Machine-learning estimates, not calculations

{"formula": "TaNi3(100)/In(101) interface", "xc": "ML-predicted r2SCAN+rVV10", "work of separation (WoS) [J/m²]": 2.55}
{"formula": "Ce(001) on GeO2(100) (rutile structure)", "xc": "ML-predicted r2SCAN+rVV10", "remark": "this method failed a lab check: a work of adhesion's change between two substrates", "interfacial cleavage energy [J/m²]": 4.19}
{"formula": "Pmn21 WTe2(001) on Pnma Cr3C(001)", "xc": "ML-predicted r2SCAN+rVV10", "work of separation (WoS) [J/m²]": 1.9}
{"formula": "Bi2Ir2O7(100)/YB4(001) interface", "xc": "ML-predicted r2SCAN+rVV10", "work of separation (WoS) [J/m²]": 3.83}
{"formula": "Fe4N(100)/Mo2N(001) interface", "xc": "ML-predicted r2SCAN+rVV10", "work of separation (WoS) [J/m²]": 4.15}
{"formula": "F-43m TiNiSn(110) on Fm-3m RbI(110)", "xc": "ML-predicted r2SCAN+rVV10", "work of separation (WoS) [J/m²]": 0.58}
{"formula": "I4/mmm HfH2(101) on P212121 Rb2S5(001)", "xc": "ML-predicted r2SCAN+rVV10", "remark": "this method failed a lab check: work of separation", "work of separation (WoS) [J/m²]": 1.7}
{"formula": "Fd-3m LaNi2(110) on Fm-3m Rh(111)", "xc": "ML-predicted r2SCAN+rVV10", "work of separation (WoS) [J/m²]": 4.03}
{"formula": "Ti3Al(10-10)/TiSi2(001) [Fddd] interface", "xc": "ML-predicted r2SCAN+rVV10", "work of separation (WoS) [J/m²]": 3.99}
{"formula": "I4/mcm Ta5Si3(110) on P63/mcm Hf5Al3N(10-10)", "xc": "ML-predicted r2SCAN+rVV10", "work of separation (WoS) [J/m²]": 3.77}
{"formula": "NbAu2(10-10)/ZnCl2(100) interface", "xc": "ML-predicted r2SCAN+rVV10", "remark": "this method failed a lab check: work of separation", "work of separation (WoS) [J/m²]": 1.71}
{"formula": "Pm-3m LaMg(110) on P63/mmc RhTe(10-10)", "xc": "ML-predicted r2SCAN+rVV10", "work of separation (WoS) [J/m²]": 2.48}